Machine-learning estimates (not simulated directly)

Calculations on La vacancy in CuLaO2 [I-42d] (in the growth that favours it most) with ML-r2SCAN with HSE06 band edges (remark: further charges may be stable) yield a defect formation enthalpy with the Fermi energy at midgap of -0.1 eV. Calculations on BaSr5FeP2SN2 [C2/m] with ML-HSE06 yield an ion-clamped dielectric constant of 6.5. Calculations on the (210) surface of MgSnAsP [Pna21] (from the bulk band edges) with ML-r2SCAN+rVV10 yield an ionization energy of 5.4 eV. Calculations on hexagonal V$_{2}$AlC(0001)/orthorhombic MgTi$_{2}$O$_{5}$(110) with ML-r2SCAN+rVV10 (remark: this method failed a lab check) yield a work of separation per unit area of 2.4 J m⁻². With ML-r2SCAN, we obtain for SiO$_{2}$–CaO glass (89 mol% SiO$_{2}$, 11 mol% CaO) (remark: a learned potential made the glass) a formation energy E$_{f}$ of -3.0 eV atom⁻¹. Calculations on BL SnPHO$_{3}$ with ML-r2SCAN+rVV10 (remark: this method failed a lab check) yield a separation energy per unit area of 0.32 J m⁻². With ML-r2SCAN+rVV10, we obtain for Pt(111)/rock salt-structured MgO(001) (remark: this method failed a lab check) an interface separation energy of 1.0 J m⁻². Calculations on Al/Ge site exchange in CuAl$_{2}$Ge$_{2}$Se$_{7}$F$_{2}$ [Pnma, no. 62] (charge: 0) with ML-r2SCAN yield an antisite pair formation energy (nearby sites) of 1.0 eV. Calculations on the (116) surface of Zn3Zr2O7 [I4/mmm] (from the bulk band edges) with ML-r2SCAN yield an ionization energy of 5.9 eV. Calculations on Ni$_{4}$AlSi (001) [Pmc2$_{1}$, no. 26] with ML-RPBE yield a DFT-RPBE adsorption energy E$_{ads}$ of N of 0.0 eV. With ML-r2SCAN+rVV10, we obtain for Ca3PSn3 [P-1] a predicted band-gap energy of 0.0 eV. With ML-r2SCAN+rVV10 with HSE06 band edges, we obtain for the cubic Cu$_{3}$NbS$_{4}$(100)/rhombohedral Ga$_{2}$O$_{3}$(0001) interface, lattice match 2 a valence band offset of Cu$_{3}$NbS$_{4}$ with respect to Ga$_{2}$O$_{3}$ of 1.3 eV. With ML-r2SCAN, we obtain for Rh/Ga site exchange in Rh$_{2}$Ga$_{3}$ [Pbcn, no. 60] (charge: 0) an antisite pair formation energy (nearby sites) of 2.2 eV. With ML-r2SCAN, we obtain for U$_{3}$H$_{2}$Te$_{2}$ (001) [I4$_{1}$/acd, no. 142] a work function Φ of 3.7 eV. With ML-r2SCAN+rVV10 with HSE06 band edges, we obtain for a Li dopant on a Sr site in Sr$_{3}$AlSb$_{3}$ [Cmce, no. 64] (remark: further charges may be stable) a transition level ε(0/-) measured from the VBM of 0.1 eV. With ML-r2SCAN, we obtain for Zr$_{4}$MoO$_{4}$N (10$\bar{1}$2) [P6$_{3}$/mmc, no. 194] a work function Φ of 3.3 eV. Calculations on Ta$_{2}$O$_{5}$–SiO$_{2}$–SrO glass (25 mol% Ta$_{2}$O$_{5}$, 45 mol% SiO$_{2}$, 30 mol% SrO) with ML-r2SCAN (remark: a learned potential made the glass) yield a static relative permittivity ε$_{r}$ of 11. With an ML model of a dielectric-dependent hybrid + spin-orbit coupling, we obtain for SrZrO$_{3}$/KNbO$_{3}$ grown on SrHf$_{0.75}$Ti$_{0.25}$O$_{3}$(001) (remark: this method failed a lab check) a conduction band offset of KNbO$_{3}$ with respect to SrZrO$_{3}$ of -2.5 eV. With ML-r2SCAN, we obtain for SrCo$_{4}$Ni [F$\bar{4}$3m, no. 216] a predicted band-gap energy of 0.0 eV. Calculations on Sr2CaTe3Pd3O18 [P21] with ML-r2SCAN (remark: without LO-TO splitting) yield a highest-frequency Γ mode without LO–TO splitting of 744 1/cm. Calculations on CaCr2AgN [P4/mmm] with ML-HSE06 yield a predicted band-gap energy of 0.0 eV. With ML-r2SCAN, we obtain for BaCo$_{9}$As$_{2}$ [I4$_{1}$/amd, no. 141] a plasma frequency of 2.5 eV. Calculations on Al$_{0.5}$Ga$_{0.5}$As$_{0.1875}$Sb$_{0.8125}$/GaSb$_{0.625}$As$_{0.375}$ grown on GaSb(110) with ML-HSE06 + spin-orbit coupling (remark: this method failed a lab check) yield a conduction band offset of GaAs$_{0.375}$Sb$_{0.625}$ with respect to Al$_{0.5}$Ga$_{0.5}$As$_{0.1875}$Sb$_{0.8125}$ of -0.8 eV. Calculations on Ba(NO$_{3}$)$_{2}$·H$_{2}$O [P$\bar{1}$, no. 2] with ML-r2SCAN+rVV10 yield a predicted band-gap energy of 3.9 eV.